Machine-learning estimates for known or invented materials

When a CuZn(110)/spinel-structured magnesium aluminate (001) stack is calculated with ML-r2SCAN+rVV10 with HSE06 band edges, the barrier height Φ_Bn is 3.49 eV.
When a chromium(110)/matlockite-structured bismuth oxychloride (001) stack is calculated with ML-r2SCAN+rVV10 with HSE06 band edges, the barrier height Φ_Bn is -0.05 eV.
When a CuZn(110)/lithium niobate-structured lithium niobate (112̄0) stack is calculated with ML-r2SCAN+rVV10 with HSE06 band edges, the barrier height Φ_Bn is 0.75 eV.
When an antimony(0001)/rock salt-structured potassium bromide (001) stack is calculated with ML-r2SCAN+rVV10 with HSE06 band edges, the barrier height Φ_Bn is 3.12 eV.
We ran ML-r2SCAN+rVV10 with HSE06 band edges on a bismuth(0001)/orthorhombic perovskite-structured sodium tantalate (010) stack and found that its barrier height Φ_Bn is 1.12 eV.
We ran ML-r2SCAN+rVV10 with HSE06 band edges on Ga(010) on CdF2(110) (fluorite structure) and found that its barrier height Φ_Bn is 0.24 eV.
When a potassium(110)/rhombohedral trifluoride-structured aluminum fluoride (011̄2) stack is calculated with ML-r2SCAN+rVV10 with HSE06 band edges, the barrier height Φ_Bn is 1.52 eV.
When a nickel monoaluminide (110)/gallium oxide (112̄0) (corundum type) stack is calculated with ML-r2SCAN+rVV10 with HSE06 band edges, the barrier height Φ_Bn is 0.46 eV.
We ran ML-r2SCAN+rVV10 with HSE06 band edges on a bismuth(0001)/Sn-terminated orthorhombic perovskite-structured calcium stannate (010) stack and found that its barrier height Φ_Bn is 1.43 eV.
When Sc(0001) on Ta2O5(111) (B-type pentoxide structure) is calculated with ML-r2SCAN+rVV10 with HSE06 band edges, the barrier height Φ_Bn is 0.52 eV.
We ran ML-r2SCAN+rVV10 with HSE06 band edges on a rhodium(001)/ilmenite-structured magnesium titanate (101̄4) stack and found that its barrier height Φ_Bn is 1.55 eV.
When an iridium(111)/TiO2-terminated cubic perovskite-structured strontium titanate (001) stack is calculated with ML-r2SCAN+rVV10 with HSE06 band edges, the barrier height Φ_Bn is 0.64 eV.